{"formula": "Ba4Bi3SbO12", "sg": "P-1", "xc": "ML-r²SCAN", "electronic permittivity": 6.5}
{"formula": "Tl2TiS3", "sg": "P21/m", "case": "aluminum incorporated on the titanium sublattice", "xc": "ML-r2SCAN+rVV10 with HSE06 band edges", "remark": "further charges may be stable", "transition level above valence band (0/-1) [eV]": 0.0}
{"formula": "Sc2SeS", "sg": "P63/mmc", "xc": "ML-r²SCAN", "plasma frequency [eV]": 2.6}
{"formula": "amorphous Co50Hf36Al14 oxide", "xc": "ML-r2SCAN+rVV10", "remark": "a learned potential made the glass", "density [g/cm³]": 7.1}
{"formula": "Rb6Fe2SnSe2S6", "sg": "R-3m", "xc": "ML-r²SCAN", "electronic permittivity by r2SCAN": 4.3}
{"formula": "GaAs/Ga0.9375In0.0625As heterostructure, (001) orientation, at the in-plane lattice constant of GaAs", "xc": "ML-HSE06+SOC", "remark": "this method failed a lab check", "hole barrier from the first layer into the second [eV]": 0.0}
{"formula": "monolayer ZrS2 on PdBi2", "xc": "ML-r2SCAN+rVV10 with HSE06 band edges", "remark": "this method failed a lab check", "electron barrier [eV]": 0.3}
{"formula": "YCoTeO6", "sg": "P-31c", "case": "yttrium vacancy migration, ion charge: 3, path: the easiest", "xc": "ML-HSE06 on a learned potential's paths", "migration barrier [eV]": 3.2}
{"formula": "Ga4Sb3N", "sg": "P-43m", "xc": "ML-r²SCAN", "energy of formation [eV/atom]": -0.1}
{"formula": "thenardite-type Cd2SiO4", "case": "cobalt interstitial defect", "xc": "an ML model of the study of a defect (r2SCAN, against HSE06's band edges)", "remark": "further charges may be stable", "defect's formation energy in mid-gap, under the growth that favours it [eV]": 0.6}
{"formula": "PtSb/4H-SiC(0001) contact", "xc": "ML-r2SCAN with HSE06 band edges", "remark": "this method failed a lab check", "electron barrier [eV]": 1.6}
{"formula": "TlCa2VRe2O12", "sg": "C2/c", "xc": "ML-HSE06", "electronic permittivity": 3.6}
{"formula": "amorphous SiO2–BaO–Al2O3 (65.6 mol% SiO2, 26.9 mol% BaO, 7.5 mol% Al2O3)", "xc": "ML-r²SCAN", "remark": "a learned potential made the glass", "static dielectric constant": 8}
{"formula": "B2SeS2", "sg": "I-42d", "xc": "ML-r2SCAN+rVV10", "bulk modulus [GPa]": 100}
{"formula": "ScInS3", "sg": "Cmc21", "case": "magnesium incorporated on the scandium sublattice", "xc": "ML-r2SCAN+rVV10 with HSE06 band edges", "remark": "further charges may be stable", "transition level above valence band (0/-1) [eV]": 0.2}
{"formula": "Be5TeS4", "sg": "I-4", "xc": "ML-HSE06", "estimated band gap [eV]": 3.5}